Estimates from a network trained on simulations (not first-principles results)

With ML-r2SCAN+rVV10 with HSE06 band edges, we obtain for Au(111) on LaScO3(001) (orthorhombic perovskite structure) a Schottky barrier Φn of 3.3 eV.